Learned estimates of DFT results for real and hypothetical materials

| Crystal | Symmetry | System | Theory | Remark | Result |
|---|---|---|---|---|---|
| ZrSiSe/1L PtTe2 | - | - | ML-r2SCAN+rVV10 with HSE06 band edges | this method failed a lab check | n-SBH 0.9 eV |
| (100) triclinic Li3ThP3O11 surface | P-1, No. 2 | from the bulk band edges | ML-HSE06 | - | ionisation energy 8.5 eV |
| monoclinic Ta7PbO19 | C2, No. 5 | - | ML-r²SCAN | - | formation energy per atom -2.9 eV atom⁻¹ |
| orthorhombic TiGe2O6 | Pbcn, No. 60 | - | ML-HSE06 | - | estimated E_g 4.2 eV |
| cubic Sr6GeB | Pn-3, No. 201 | - | ML-r2SCAN+rVV10 | - | formation energy per atom -0.1 eV atom⁻¹ |
| amorphous Ge17As15La68 | - | - | ML-r2SCAN+rVV10 | a learned potential made the glass | elastic modulus (E) 41 GPa |
| CdO/In0.125Ga0.875N on GaN(0001) | - | - | ML-HSE06+SOC | this method failed a lab check | valence band offset of CdO with respect to In0.125Ga0.875N 0.3 eV |
| tetragonal CrRu2Ge | P4/mmm, No. 123 | - | ML-r²SCAN | - | shear modulus 129 GPa |
| junction between β-In0.25Ga1.75O3 and β-AlGaO3, (001) orientation, at the in-plane lattice constant of β-Al1.5Ga0.5O3 | - | - | an ML model of a dielectric-dependent hybrid+SOC | this method failed a lab check | valence band offset of β-In0.25Ga1.75O3 with respect to β-AlGaO3 0.2 eV |
| Ge3N4(10-10) (P31c) on GaN(110) (F-43m) | - | - | ML-r2SCAN+rVV10 | this method failed a lab check | work per unit area to separate the interface into two free surfaces 2.1 J m-2 |
| CuSiO3 | R-3 | V on Cu's site | ML-HSE06 | further charges may be stable | acceptor ionization energy (0/1−) 4.0 eV |
| F-43m ZnTe(110) on P21/c TaON(111) | - | - | ML-r2SCAN+rVV10 | this method failed a lab check | work per unit area to separate the interface into two free surfaces 0.5 J m-2 |
| (211) cubic IrNb surface | Pm-3m, No. 221 | - | ML-r2SCAN+rVV10 | - | surface energy γ 2.4 J m-2 |
| W(110)/Li2O(110) interface | - | - | ML-r2SCAN+rVV10 with HSE06 band edges | - | n-SBH 2.9 eV |
| BaMoO4(001) (I41/a) on MgF2(101) (P42/mnm) | - | - | ML-r2SCAN+rVV10 | this method failed a lab check | work per unit area to separate the interface into two free surfaces 0.9 J m-2 |
| orthorhombic GaAlSrRaF10 | P212121, No. 19 | for T = 300 K | ML-r²SCAN | - | lattice contribution to thermal conductivity in the isotopically pure limit 1.1 W/m·K |